Values estimated by a neural network for real and hypothetical materials (not calculations):

| crystal | method | remark | result |
|---|---|---|---|
| β-In0.25Ga1.75O3/β-Al1.25In0.5Ga0.25O3 on β-Ga2O3(−201) | an ML model of a dielectric-dependent hybrid with spin–orbit coupling | this method failed a lab check | conduction band offset of β-Al$_{1.25}$In$_{0.5}$Ga$_{0.25}$O$_3$ with respect to β-In$_{0.25}$Ga$_{1.75}$O$_3$ 0.7 eV |
| interface of Y$_{0.5}$La$_{0.5}$ScO$_3$ with SrTiO$_3$, (001) orientation, at the in-plane lattice constant of Sr$_{0.5}$Pb$_{0.5}$SnO$_3$ | an ML model of a dielectric-dependent hybrid with spin–orbit coupling | this method failed a lab check | conduction band offset of SrTiO$_3$ with respect to La$_{0.5}$Y$_{0.5}$ScO$_3$ -2.5 eV |
| interface of Ca$_{0.5}$Sr$_{0.5}$ZrO$_3$ with SrZrO$_3$, (001) orientation, at the in-plane lattice constant of BaSn$_{0.5}$Ti$_{0.5}$O$_3$ | an ML model of a dielectric-dependent hybrid with spin–orbit coupling | this method failed a lab check | conduction band offset of SrZrO$_3$ with respect to Sr$_{0.5}$Ca$_{0.5}$ZrO$_3$ -0.1 eV |
| interface of β-Al$_{0.25}$In$_{0.25}$Ga$_{1.5}$O$_3$ with β-Ga$_{1.5}$Al$_{0.5}$O$_3$, (010) orientation, at the in-plane lattice constant of β-In$_{0.25}$Ga$_{1.75}$O$_3$ | an ML model of a dielectric-dependent hybrid with spin–orbit coupling | this method failed a lab check | conduction band offset of β-Al$_{0.5}$Ga$_{1.5}$O$_3$ with respect to β-Al$_{0.25}$In$_{0.25}$Ga$_{1.5}$O$_3$ 0.4 eV |
| interface of β-AlGa$_{0.5}$In$_{0.5}$O$_3$ with β-Al$_{1.5}$In$_{0.25}$Ga$_{0.25}$O$_3$, (001) orientation, at the in-plane lattice constant of β-Al$_{0.5}$Ga$_{1.5}$O$_3$ | an ML model of a dielectric-dependent hybrid with spin–orbit coupling | this method failed a lab check | conduction band offset of β-Al$_{1.5}$In$_{0.25}$Ga$_{0.25}$O$_3$ with respect to β-AlIn$_{0.5}$Ga$_{0.5}$O$_3$ 0.8 eV |
| interface of KTaO$_3$ with BaGe$_{0.5}$Sn$_{0.5}$O$_3$, (001) orientation, at the in-plane lattice constant of La$_{0.5}$Bi$_{0.5}$In$_{0.5}$Y$_{0.5}$O$_3$ | an ML model of a dielectric-dependent hybrid with spin–orbit coupling | this method failed a lab check | conduction band offset of BaSn$_{0.5}$Ge$_{0.5}$O$_3$ with respect to KTaO$_3$ -1.8 eV |
| interface of Ca$_{0.5}$Ba$_{0.5}$TiO$_3$ with CaSn$_{0.5}$Hf$_{0.5}$O$_3$, (001) orientation, at the in-plane lattice constant of PbHf$_{0.25}$Sn$_{0.75}$O$_3$ | an ML model of a dielectric-dependent hybrid with spin–orbit coupling | this method failed a lab check | conduction band offset of CaHf$_{0.5}$Sn$_{0.5}$O$_3$ with respect to Ba$_{0.5}$Ca$_{0.5}$TiO$_3$ 2.4 eV |
| interface of β-Ga$_{1.25}$Al$_{0.75}$O$_3$ with β-Al$_{0.75}$In$_{0.5}$Ga$_{0.75}$O$_3$, (010) orientation, at the in-plane lattice constant of β-Al$_{0.5}$Ga$_{1.5}$O$_3$ | an ML model of a dielectric-dependent hybrid with spin–orbit coupling | this method failed a lab check | conduction band offset of β-Al$_{0.75}$In$_{0.5}$Ga$_{0.75}$O$_3$ with respect to β-Al$_{0.75}$Ga$_{1.25}$O$_3$ -0.9 eV |
| interface of KSb$_{0.5}$Ta$_{0.5}$O$_3$ with KSbO$_3$, (001) orientation, at the in-plane lattice constant of SrTiO$_3$ | an ML model of a dielectric-dependent hybrid with spin–orbit coupling | this method failed a lab check | conduction band offset of KSbO$_3$ with respect to KTa$_{0.5}$Sb$_{0.5}$O$_3$ -3.7 eV |
| interface of PbSnO$_3$ with Pb$_{0.5}$Ba$_{0.5}$TiO$_3$, (001) orientation, at the in-plane lattice constant of SrZr$_{0.25}$Sn$_{0.75}$O$_3$ | an ML model of a dielectric-dependent hybrid with spin–orbit coupling | this method failed a lab check | conduction band offset of Ba$_{0.5}$Pb$_{0.5}$TiO$_3$ with respect to PbSnO$_3$ -0.3 eV |
| interface of SrGeO$_3$ with SrHfO$_3$, (001) orientation, at the in-plane lattice constant of KTaO$_3$ | an ML model of a dielectric-dependent hybrid with spin–orbit coupling | this method failed a lab check | conduction band offset of SrHfO$_3$ with respect to SrGeO$_3$ 3.7 eV |
| interface of LaY$_{0.75}$Al$_{0.25}$O$_3$ with LaIn$_{0.5}$Al$_{0.5}$O$_3$, (001) orientation, at the in-plane lattice constant of Ba$_{0.5}$Pb$_{0.5}$ZrO$_3$ | an ML model of a dielectric-dependent hybrid with spin–orbit coupling | this method failed a lab check | conduction band offset of LaAl$_{0.5}$In$_{0.5}$O$_3$ with respect to LaAl$_{0.25}$Y$_{0.75}$O$_3$ -0.7 eV |
| interface of SrTi$_{0.75}$Sn$_{0.25}$O$_3$ with KTaO$_3$, (001) orientation, at the in-plane lattice constant of AgNbO$_3$ | an ML model of a dielectric-dependent hybrid with spin–orbit coupling | this method failed a lab check | conduction band offset of KTaO$_3$ with respect to SrSn$_{0.25}$Ti$_{0.75}$O$_3$ -0.2 eV |
| interface of KSb$_{0.5}$Ta$_{0.5}$O$_3$ with LaScO$_3$, (001) orientation, at the in-plane lattice constant of SrSnO$_3$ | an ML model of a dielectric-dependent hybrid with spin–orbit coupling | this method failed a lab check | conduction band offset of LaScO$_3$ with respect to KTa$_{0.5}$Sb$_{0.5}$O$_3$ 1.8 eV |
| interface of SrSnO$_3$ with CaSnO$_3$, (001) orientation, at the in-plane lattice constant of Ba$_{0.5}$Pb$_{0.5}$Hf$_{0.75}$Sn$_{0.25}$O$_3$ | an ML model of a dielectric-dependent hybrid with spin–orbit coupling | this method failed a lab check | conduction band offset of CaSnO$_3$ with respect to SrSnO$_3$ 0.2 eV |
| interface of PbTi$_{0.25}$Zr$_{0.75}$O$_3$ with SrTi$_{0.75}$Hf$_{0.25}$O$_3$, (001) orientation, at the in-plane lattice constant of SrZrO$_3$ | an ML model of a dielectric-dependent hybrid with spin–orbit coupling | this method failed a lab check | conduction band offset of SrHf$_{0.25}$Ti$_{0.75}$O$_3$ with respect to PbZr$_{0.75}$Ti$_{0.25}$O$_3$ -0.4 eV |